Estimates, from a fitted model

ML-estimated band gap [eV]:
Pb2Re2Sr2O13 | 2.3
Sr0.67Cd0.33O | 3.4
B7P11O38 [P6_3, hexagonal] | 8.5
Ag3Ta2DyCl16 | 2.9
Hg2ZnMgSe4 | 1.3
Sn0.9W0.1ClI | 2.6
Y2CaO4 | 5.7
Tb0.7Y0.3ZnFeO4 | 2.1
ZnNaBO3 | 3.2
Ho6RuS8Sb2 | 1.2
Rb0.95Cs0.05Cl | 8.3
In2Nd3Te7Cl | 0.9
SnGa4O4 | 2.6
Na0.2Cs1.8O2 | 2.9
Zn2K2Te3 | 2.5
Sn0.85ZnGe0.15S3 | 2.5
Sb2Te0.3Se2.7 | 0.8
K0.04Cs0.96CdBr3 | 4.0
Co4TiSe4S4 | 0.28
Cs3Sb0.46Bi1.54Cl9 | 2.9
Sr2Mn2Sb2O [P63/mmc] | 0.72
CuPbSeF | 1.6
La2PNiO6 | 3.5
Sr7CaIn2Te5S6 | 2.3
CaTe2Cu2 | 1.6
KI0.6Br0.4O3 | 4.0
VSc2AsSe8 | 0.8
CsV3Te2O12 | 2.6
HfBaSe3 | 1.4
Na0.83Cu0.17InSe2 | 2.0
AgZnAs | 0.43
Bi2VTlSe2O12 | 2.9